Q: What does ML-r²SCAN give for Ga₂Pt₉Zn (space group P4/mmm)?
A: The resistivity at 300 K is 27.2 μΩ cm.

Task: estimate the ML-r²SCAN result for V6SnAs (space group Pm-3).
Answer: resistivity at 300 K 102 μΩ cm

Q: What does ML-r²SCAN give for N₈Sc₅Ti₃ (space group R-3m)?
A: The resistivity at 300 K is 16.7 μΩ cm.

Task: estimate the ML-r²SCAN result for Mg3In8 (space group C2/m).
Answer: resistivity at 300 K 12.7 μΩ cm

Q: What does ML-PBEsol with spin–orbit coupling give for CSnTi₂ (space group P-62m)?
A: The resistivity at 300 K is 15.0 μΩ cm.

Task: estimate the ML-PBEsol with spin–orbit coupling result for Pt₆SmZr (space group Fm-3m).
Answer: resistivity at 300 K 12.3 μΩ cm

Q: What does ML-r²SCAN give for SrZn₄ (space group I4/mmm)?
A: The resistivity at 300 K is 16.0 μΩ cm.

Task: estimate the ML-r²SCAN result for Co₆GeW (space group Fm-3m).
Answer: resistivity at 300 K 36.4 μΩ cm

Q: What does ML-r²SCAN give for Cr₄N (space group Fdd2)?
A: The resistivity at 300 K is 89 μΩ cm.

Task: estimate the ML-r²SCAN result for Y2ZnSe (space group Cmcm).
Answer: resistivity at 300 K 64 μΩ cm

Q: What does ML-r²SCAN give for RbNbFeReTe3 (space group P6/mmm)?
A: The resistivity at 300 K is 159 μΩ cm.

Q: What does ML-r²SCAN give for AgO₈Sn₁₁Ti₅ (space group P4₂/m)?
A: The resistivity at 300 K is 50 μΩ cm.